* Cs₂Sc₂S₃ (R3̄m): ML-optB86b-vdW states at Fermi level 0.51 per eV per atom
* YZrRu2Ge4 (P4mm): ML-r2SCAN states at Fermi level 0.41 per eV per atom
* K₅F₄ (P3̄m1): ML-r²SCAN+rVV10 states at Fermi level 0.10 per eV per atom
* K₄Ba₄CoPt (Pmmm): ML-r²SCAN+rVV10 states at Fermi level 0.6 per eV per atom
* ZrTi2H4 (Fd-3m): ML-r2SCAN states at Fermi level 0.15 per eV per atom
* YRh₂Sn (P6₃/mmc): ML-r2SCAN states at Fermi level 0.48 per eV per atom
* Ti₂Mn₅Si₃SbO (P4̄m2): ML-r2SCAN states at Fermi level 0.46 per eV per atom
* TaBS (P3̄m1): ML-LDA states at Fermi level 0.18 per eV per atom